Surrogate-model predictions

formula; functional; remark; W_sep [J/m²]
Pm-3m PdCu3(110) on Pnnm RuP2(001); estimated r2SCAN+rVV10; this method failed a lab check: work of separation; 2.93
Nb2O5 (110) (B-type pentoxide type)–Mg (0001) interface; estimated r2SCAN+rVV10; this method failed a lab check: a work of adhesion's change between two substrates; 1.48
CaTi2O4 (001)/Rh (111); estimated r2SCAN+rVV10; -; 2.57
C2/m Ni3Sn4(20-1) on Pm-3m NiAl(111); estimated r2SCAN+rVV10; -; 2.96
KLuS2 (10-14)/BaHfN2 (001); estimated r2SCAN+rVV10; -; 1.04
Nb2Se3 (10-1)/HfB12 (100); estimated r2SCAN+rVV10; -; 1.03
C2/m Nb2Se(100) on R-3m Ti5Al2C3(0001); estimated r2SCAN+rVV10; -; 3.13
Rh (111)/Co2MnSi (111); estimated r2SCAN+rVV10; -; 4.76
P6/mmm TiB2(10-12) on P6/mmm LaGa2(0001); estimated r2SCAN+rVV10; -; 2.9
K2SO4 (001)/GeS (100); estimated r2SCAN+rVV10; -; 0.25
P4/mmm CuAu(110) on I4/mcm Co2B(101); estimated r2SCAN+rVV10; -; 3.11
TiSi2 (001) (Cmcm)/Sr2Sn (101); estimated r2SCAN+rVV10; this method failed a lab check: work of separation; 1.45
P63/mmc Co(10-10) on Pm-3m TiRe(110); estimated r2SCAN+rVV10; -; 4.78
Fd-3m YNi2(100) on Pm-3n V3Sb(100); estimated r2SCAN+rVV10; -; 3.93
NbSe3 (001)/Gd2Ti2O7 (110); estimated r2SCAN+rVV10; this method failed a lab check: work of separation; 0.4
HfSiO4 (101)/LaVO4 (010); estimated r2SCAN+rVV10; -; 1.54
ThRh3 (110)/Sr4As2O (001); estimated r2SCAN+rVV10; this method failed a lab check: work of separation; 2.14
TiO (20-1)/Ba3In2O6 (001); estimated r2SCAN+rVV10; this method failed a lab check: work of separation; 1.63
NbAs (103)/GaAs (110); estimated r2SCAN+rVV10; this method failed a lab check: work of separation; 0.82
Ru7B3 (11-20)/YbIn (111); estimated r2SCAN+rVV10; -; 3.3
Pt2Ge3 (001)/Nb4O5 (101); estimated r2SCAN+rVV10; -; 2.09
HoTe (100)/Sc2O2S (0001); estimated r2SCAN+rVV10; this method failed a lab check: work of separation; 0.74
GaAs (100)/SrTiO3 (110); estimated r2SCAN+rVV10; -; 0.84
RbO (011)/FeSe2 (001); estimated r2SCAN+rVV10; -; 0.49
Sb2Te3 (0001)/hexagonal ZnS (0001)A; estimated r2SCAN+rVV10; -; 0.4
TaMoN (001)/Sr4As2O (110); estimated r2SCAN+rVV10; this method failed a lab check: work of separation; 0.54
Ta2Ni (110)/Th2N2Te (102); estimated r2SCAN+rVV10; this method failed a lab check: work of separation; 2.51
MoSi2 (110)/Si (100); estimated r2SCAN+rVV10; this method failed a lab check: work of separation; 2.32
Fm-3m Li2O(111) on P-3m1 ZrSe2(0001); estimated r2SCAN+rVV10; -; 0.35
Fm-3m Pb(100) on Fdd2 Y3Ge5(011); estimated r2SCAN+rVV10; -; 1.09
LaOBr (001)/CsH (100); estimated r2SCAN+rVV10; -; 0.19
PtSi (101)/LaGa2 (0001); estimated r2SCAN+rVV10; -; 2.9